Estimated by a model fitted to DFT

We ran ML-predicted r²SCAN on yttrium hopping between interstitial positions in 4H-silicon carbide (+3 charge state) and found that its migration barrier is 2.52 eV.

We ran estimated r²SCAN on ruthenium hopping between interstitial positions in tetragonal zirconium dioxide (+4 charge state) and found that its migration barrier is 2.69 eV.

We ran ML-estimated r²SCAN on carbon hopping between interstitial positions in rutile germania (-2 charge state) and found that its migration barrier is 1.75 eV.

When migration of the As_O–Va_O pair in bixbyite scandia (-1 charge state) is calculated with surrogate r²SCAN, the migration barrier is 3.24 eV.

We ran surrogate HSE on migration of the As_O–Va_O pair in monoclinic hafnia (+1 charge state) and found that its migration barrier is 2.87 eV.